Estimated by a model fitted to DFT

cubic PdCu3(100) deposited on rhombohedral LaCuO3(11-20) was studied in ML-estimated r2SCAN+rVV10, where its work of separation equals 2.58 J/m².

Within ML-estimated r2SCAN+rVV10, P-6m2 LiPd(0001) on Pm-3m SrMg(111) is found to have a work of separation of 2.66 J/m².

Within ML-estimated r2SCAN+rVV10, hexagonal tantalum diboride (10-12) deposited on cubic Cu3Au(110) is found to have a work of separation of 3.69 J/m².

Within ML-estimated r2SCAN+rVV10, cubic terbium arsenide (100) deposited on cubic cesium hexachlorostannate (110) (remark: this method failed a lab check: work of separation) is found to have a work of separation of 0.47 J/m².

Within ML-estimated r2SCAN+rVV10, titanium dioxide (101) [P42/mnm] deposited on rhombohedral cesium dichloroiodide (01-12) is found to have a work of separation of 0.37 J/m².

cubic lithium chloride (100) deposited on monoclinic neodymium disulfide (100) was studied in ML-estimated r2SCAN+rVV10, where its work of separation equals 0.42 J/m².

monoclinic zirconium tritelluride (10-1) deposited on cubic Co2MnGe(110) was studied in ML-estimated r2SCAN+rVV10, where its work of separation equals 1.72 J/m².

cubic HoRh(100) deposited on orthorhombic zinc orthostannate (010) [spinel (110)] was studied in ML-estimated r2SCAN+rVV10 (remark: this method failed a lab check: work of separation), where its work of separation equals 3.99 J/m².

Within ML-estimated r2SCAN+rVV10, rhombohedral Ba3P2O8(0001) deposited on orthorhombic yttrium scandate (110) is found to have a work of separation of 1.25 J/m².

Within ML-estimated r2SCAN+rVV10, hexagonal titanium(0001) deposited on orthorhombic silver sulfate (001) (remark: this method failed a lab check: work of separation) is found to have a work of separation of 2.98 J/m².

cubic neodymium monoselenide (100) deposited on tetragonal strontium molybdate (001) was studied in ML-estimated r2SCAN+rVV10 (remark: this method failed a lab check: work of separation), where its work of separation equals 0.9 J/m².

Within ML-estimated r2SCAN+rVV10, cubic silver(110) deposited on orthorhombic ditungsten carbide (010) is found to have a work of separation of 2.66 J/m².

hexagonal AuSn(10-11) deposited on tetragonal platinum(II) sulfide (101) was studied in ML-estimated r2SCAN+rVV10 (remark: this method failed a lab check: work of separation), where its work of separation equals 1.46 J/m².

Cmcm CrB(010) on Fd-3m YIr2(110) was studied in ML-estimated r2SCAN+rVV10, where its work of separation equals 4.45 J/m².

Within ML-estimated r2SCAN+rVV10, cubic ZrRu(110) deposited on orthorhombic beryllium aluminate (010) (remark: this method failed a lab check: work of separation) is found to have a work of separation of 1.97 J/m².

Within ML-estimated r2SCAN+rVV10, cubic YPt2(111) deposited on trigonal gallium phosphate (0001) (remark: this method failed a lab check: work of separation) is found to have a work of separation of 3.32 J/m².